# Values estimated by a neural network for known or invented materials

crystal & space group & method & hole effective mass [mₑ] \\
\hline
tetragonal Cd1 Li1 Rb1 Se2 & I-4m2 & ML-r²SCAN+rVV10 & 1.02 \\